A fitted model's guesses for possibly hypothetical materials (not first-principles results).

| formula | symmetry | method | result |
|---|---|---|---|
| ZnIn3AsS4 | P1 | ML-DFT (r2SCAN) | electronic contribution to the dielectric constant from r2SCAN 6.46 |
| In2TeS2 | Cc | ML-DFT (r2SCAN) | electronic contribution to the dielectric constant from r2SCAN 6.80 |
| RbAuH2 | I4/mcm | ML-DFT (r2SCAN) | electronic contribution to the dielectric constant from r2SCAN 4.02 |
| Na2LaSb4O12Br | R-3 | ML-r²SCAN and r²SCAN+rVV10 | high-frequency dielectric constant 3.43 |
| BaAcTcN4 | P2_1/m | ML-DFT (r2SCAN) | high-frequency dielectric constant 5.39 |
| Mg4MnTe4Se | I-4 | ML-r²SCAN+rVV10 and HSE06 | high-frequency dielectric constant 5.03 |
| Hf2Ti2ZnCuO10 | P222 | ML-r²SCAN and r²SCAN+rVV10 | high-frequency dielectric constant 5.11 |
| ordered MgSe0.5S0.5 | Pna2_1 | ML-hybrid DFT (HSE06) | high-frequency dielectric constant 3.98 |